Neural-network predictions for real and hypothetical materials:

Co₄InPd [P4/mmm], (105) surface plane by ML-RPBE → DFT-RPBE adsorption energy E_ads of O 0.0 eV
CoNi2Cu4 [R-3m], (11-20) surface by ML-r²SCAN → energy of adsorption of CO (r²SCAN meta-GGA) -1.9 eV
Ca₂HfO₄ [C2/m], (001) surface plane by an ML model of the study of adsorption in HSE06 (starting from r2SCAN+rVV10's structures) → H adsorption energy (HSE06) 1.4 eV
Zr3InTe2 [P-3c1], (10-10) surface by ML-RPBE → DFT-RPBE adsorption energy E_ads of O -2.1 eV